Surrogate-model predictions

Compound, System, Theory, Binding energy with pair and constituents neutral [eV]
monoclinic HfO2, Se on the O sublattice with one Si atom in place of a host Hf atom as its nearest neighbour, ML-predicted HSE06, 1.87